Estimated by a model fitted to DFT

{"compound": "polar orthorhombic HfO2", "space_group": "Pca2_1", "system": "interstitial vanadium diffusion, charge state 0", "method": "ML-DFT (r2SCAN)", "migration barrier [eV]": 2.26}
{"compound": "4H-SiC", "system": "1NN complex of Te occupying one Si site with Zn on the C sublattice", "method": "surrogate HSE06", "binding energy for all-neutral constituents [eV]": 4.62}